Estimated by a model fitted to DFT

{"compound": "NiAl(110) on a β-gallia-structured Ga2O3(100) substrate", "method": "ML-r2SCAN+rVV10", "remark": "this method failed a lab check: a work of adhesion's change between two substrates", "W_sep [J/m²]": 0.97}
{"compound": "body-centered cubic W(100)/hexagonal TiB2(10-11) interface", "method": "ML-r2SCAN+rVV10", "W_sep [J/m²]": 4.91}
{"compound": "tetragonal V3B2(100)/monoclinic CoGe(100) interface", "method": "ML-r2SCAN+rVV10", "W_sep [J/m²]": 4.42}
{"compound": "C15 PrPt2(110)/cubic MgAu(110) interface", "method": "ML-r2SCAN+rVV10", "W_sep [J/m²]": 2.4}
{"compound": "tetragonal FePd(001)/kesterite-type Cu2ZnGeTe4(001) interface", "method": "ML-r2SCAN+rVV10", "remark": "this method failed a lab check: work of separation", "W_sep [J/m²]": 2.37}
{"compound": "orthorhombic perovskite SrNbO3(010)/cubic AlP(110) interface", "method": "ML-r2SCAN+rVV10", "remark": "this method failed a lab check: work of separation", "W_sep [J/m²]": 1.33}
{"compound": "body-centered cubic W(110)/tetragonal Zr2Si(101) interface", "method": "ML-r2SCAN+rVV10", "W_sep [J/m²]": 4.56}
{"compound": "face-centered cubic Au(110)/CsCl-type HoRh(110) interface", "method": "ML-r2SCAN+rVV10", "W_sep [J/m²]": 2.98}
{"compound": "hexagonal ScB2(10-11)/hexagonal Tb(0001) interface", "method": "ML-r2SCAN+rVV10", "W_sep [J/m²]": 2.89}
{"compound": "α-Ga(111)/cubic Mg3NF3(100) interface", "method": "ML-r2SCAN+rVV10", "remark": "this method failed a lab check: work of separation", "W_sep [J/m²]": 0.92}
{"compound": "tetragonal Pt2Si(100)/cubic FeNi3(110) interface", "method": "ML-r2SCAN+rVV10", "W_sep [J/m²]": 3.53}
{"compound": "cubic CsCl(100)/cubic CsF(100) interface", "method": "ML-r2SCAN+rVV10", "W_sep [J/m²]": 0.28}
{"compound": "Pnma Sr2Ge(010) on Pnma YCrO3(110)", "method": "ML-r2SCAN+rVV10", "W_sep [J/m²]": 1.98}
{"compound": "hexagonal Hf3Al3C5(0001)/orthorhombic NiSi(111) interface", "method": "ML-r2SCAN+rVV10", "W_sep [J/m²]": 3.66}
{"compound": "I4/mmm Ca2ZnN2(110) on Cmcm CaSO4(001)", "method": "ML-r2SCAN+rVV10", "W_sep [J/m²]": 0.61}
{"compound": "body-centered cubic Nb(100)/orthorhombic Pd3S(111) interface", "method": "ML-r2SCAN+rVV10", "W_sep [J/m²]": 4.82}
{"compound": "rhombohedral RbSmS2(10-11)/cubic Xe(111) interface", "method": "ML-r2SCAN+rVV10", "W_sep [J/m²]": 0.13}
{"compound": "cubic SrTl(111)/AlB2-type YbSi2(10-11) interface", "method": "ML-r2SCAN+rVV10", "W_sep [J/m²]": 1.19}
{"compound": "Cc Cu2GeSe3(010) on P42/mnm NiF2(100)", "method": "ML-r2SCAN+rVV10", "W_sep [J/m²]": 0.33}
{"compound": "cubic LaRh2(110)/orthorhombic perovskite NdGaO3(100) interface", "method": "ML-r2SCAN+rVV10", "remark": "this method failed a lab check: work of separation", "W_sep [J/m²]": 2.23}
{"compound": "monoclinic AlNbO4(001)/hexagonal InN(11-20) interface", "method": "ML-r2SCAN+rVV10", "W_sep [J/m²]": 0.97}
{"compound": "Pm-3m HoRh(110) on Pa-3 PdSb2(110)", "method": "ML-r2SCAN+rVV10", "W_sep [J/m²]": 2.46}
{"compound": "orthorhombic CoGe2(110)/tetragonal MnIr(101) interface", "method": "ML-r2SCAN+rVV10", "W_sep [J/m²]": 3.41}
{"compound": "cubic Ge(110)/double perovskite Ca3WO6(10-1) interface", "method": "ML-r2SCAN+rVV10", "W_sep [J/m²]": 1.24}